Surrogate-model predictions

Task: estimate the estimated hybrid DFT (HSE06) result for an interstitial O atom adjacent to an interstitial vanadium atom in CuAu-type As$_{2}$GaIn (ordered alloy) (remark: shallow levels aren't counted).
Answer: transition level below conduction band (+2/+1) 0.37 eV

Q: What does surrogate HSE06 give for the As_Hf-Li_i complex in baddeleyite-type HfO2 (remark: shallow levels aren't counted)?
A: The charge transition level (0/-2) below the conduction band minimum is 1.28 eV.

Task: estimate the estimated HSE06 result for Si substituting for Zr and Mg substituting for Hf side by side in HfZrO4 in Pc (an ordered alloy) (remark: shallow levels aren't counted).
Answer: 0/-2 thermodynamic level below the CBM 4.12 eV

Q: What does ML-predicted HSE06 give for the Al_Ga-Nb_Ga complex in wurtzite GaN (remark: shallow levels aren't counted)?
A: The +1/0 transition level relative to the CBM (downward) is 0.51 eV.

Task: estimate the estimated HSE06 result for N on C's site next to O on Si's site in 4H-SiC (remark: shallow levels aren't counted).
Answer: transition level below conduction band (+1/0) 1.04 eV

Task: estimate the ML-estimated HSE06 result for an interstitial Si atom and one Ni atom in an interstitial position side by side in c-Si (remark: shallow levels aren't counted).
Answer: distance of the 0/-1 level below the conduction band 0.1 eV

Task: estimate the estimated HSE06 result for a complex of Ga replacing an O atom and W substituting for In in bixbyite In2O3 in Ia-3 (remark: shallow levels aren't counted).
Answer: ε(+2/+1) measured down from the conduction band edge 0.1 eV

Task: estimate the ML-estimated HSE06 hybrid DFT result for interstitial nickel adjacent to a vanadium substitutional in cubic diamond (carbon) (remark: shallow levels aren't counted).
Answer: transition level below conduction band (-1/-2) 0.13 eV

Task: estimate the estimated HSE06 result for P on the N sublattice in the first coordination shell of a single Mo atom replacing B in BN in F-43m (remark: shallow levels aren't counted).
Answer: ε(+2/+1) measured down from the conduction band edge 3.7 eV